ML estimates for possibly hypothetical materials (not calculations):

When CdCo3Mn15Ni4Y (space group Amm2) is calculated with ML-r2SCAN meta-GGA, the electrical resistivity at 300 K is 74 μΩ-cm.

When Ca3Co2PtRh (space group Pmn2_1) is calculated with ML-PBEsol with spin–orbit coupling, the electrical resistivity at 300 K is 40.8 μΩ-cm.

We ran ML-r2SCAN meta-GGA on Sc6TiBi3C4 (space group P-43m) and found that its electrical resistivity at 300 K is 33.6 μΩ-cm.

When C3InNb4 (space group P6_3/mmc) is calculated with ML-r2SCAN meta-GGA, the electrical resistivity at 300 K is 36.8 μΩ-cm.

When I2SbSc2 (space group R-3m) is calculated with ML-r2SCAN meta-GGA, the electrical resistivity at 300 K is 71 μΩ-cm.

When BeOs4ReSi4 (space group P-62m) is calculated with ML-r2SCAN meta-GGA, the electrical resistivity at 300 K is 34.0 μΩ-cm.

When ordered NpFeSi1.5Ge1.5 (space group I-42m) is calculated with ML-PBEsol with spin–orbit coupling, the electrical resistivity at 300 K is 123 μΩ-cm.

When Ag3Ir9O25Rb4 (space group C2/m) is calculated with ML-r2SCAN meta-GGA, the electrical resistivity at 300 K is 111 μΩ-cm.